Estimates, from a fitted model

# ML-estimated static dielectric constant; ML-estimated enthalpy of formation from the elements [eV per atom]
Sr3Dy2Cl2O5 | 15 -3.4
ordered K0.25Na0.75AlGeO4 (P63) | 6.6 -2.6
BaPr2Se4 | 17 -2.2
TlInF4 | 18 -2.4
La2Zr2GeO9 (C2/m) | 21 -3.5
TbYO3 | 18 -3.9
Ba0.83Ca0.17ZrO3 | 53 -3.7
MgTi2PbO6 | 60 -2.9